Estimates, from a fitted model

# ML-estimated bandgap [electronvolts]; ML-estimated formation enthalpy [eV/atom]; ML-estimated mean atomic volume [Å³]; ML-estimated bulk modulus B [GPa]; ML-estimated Debye temperature Θ_D [K]
TbTlSe₂: 1.4, -1.52, 28.7, 42, 181
cubic MoPbSr₂O₆ (#225): 2.4, -2.41, 15.38, 90, 308
Sr0.5Ca0.5Zn2P2: 1.6, -0.82, 20.1, 68, 378
TiNa₃LiTe₄: 1.6, -0.95, 31.5, 16, 144
CaCe₁.₉₈La₀.₀₂S₄: 2.2, -2.44, 23.6, 69, 301
K3YInCl9: 4.9, -2.15, 28.4, 17, 190
Tl₂CeSb₂Se₇: 1.0, -0.65, 28.6, 29, 157
K0.7Na0.3DyS2: 3.7, -2.12, 24.8, 47, 291
Ga₄InAgSe₈: 1.8, -0.66, 25.2, 40, 219
AsSeBr: 2.0, -0.30, 27.3, 17, 153
La10Se3O24: 4.0, -2.99, 15.11, 120, 377
trigonal Mg₃Sb₁.₄₈Bi₀.₅₂ (#164): 0.37, -0.45, 26.6, 41, 209
Li3P0.97As0.03: 1.9, -0.78, 14.98, 32, 619
LaInBa₂Se₅: 2.3, -1.86, 30.4, 42, 205
Se0.72Te0.28: 1.3, -0.02, 28.1, 17, 159
Sn₄₆H₃₂: 1.2, 0.11, 20.7, 28, 187
orthorhombic Li₁.₂C₄.₈H₉O₄F (#19): 6.4, -0.79, 8.86, 16, 362
CsPb2Cl4.39Br0.61: 4.2, -1.49, 30.5, 17, 132
WMo₃Se₈: 1.5, -0.75, 20.1, 47, 252
Al₂SbRhO₇: 2.8, -2.30, 9.96, 210, 661
SnGa₂Ba₆S₁₁: 2.8, -1.83, 26.9, 42, 233
Y₀.₁₅Gd₀.₈₅N: 1.3, -1.80, 15.26, 170, 452
Ca₄Ge₃H₂O₁₁: 5.3, -2.51, 12.93, 77, 435
Sn0.99Cu0.01S2: 2.1, -0.52, 22.8, 30, 230
orthorhombic K₂ZnS₀.₁₅Se₁.₈₅ (#72): 3.2, -1.25, 29.3, 25, 203
PrKGeS₄: 3.2, -1.48, 26.0, 26, 223
V₂CuPO₁₀: 1.9, -2.01, 13.72, 46, 383
Sn₄O₇F₁₆: 2.7, -1.72, 14.13, 20, 248
Ge0.8Sn0.2S: 1.4, -0.39, 21.7, 36, 253
Al₀.₇₈Ga₀.₂₂As: 2.2, -0.56, 22.6, 74, 373
Sb₇.₂Ti₀.₈S₈.₁: 1.0, -0.41, 24.7, 34, 228
CaMgBeN2: 3.4, -1.10, 12.09, 110, 656